Estimates for ideal, clean interfaces

Compound & Method & Remark & W$_{sep}$ [J/m^2] \\
\hline
Pm-3m MgAg(110) on I4/mmm HfH2(112) & estimated r²SCAN+rVV10 & - & 2.14 \\
Ni$_{3}$C(01$\bar{1}$2) grown on MgTiO$_{3}$(0001) & estimated r²SCAN+rVV10 & this method failed a lab check: work of separation & 1.96 \\
Hf$_{5}$Ge$_{3}$(10$\bar{1}$0) grown on YTaO$_{4}$(001) & estimated r²SCAN+rVV10 & this method failed a lab check: work of separation & 2.23 \\
NiSi$_{2}$(110) grown on NaF(100) & estimated r²SCAN+rVV10 & this method failed a lab check: work of separation & 0.32 \\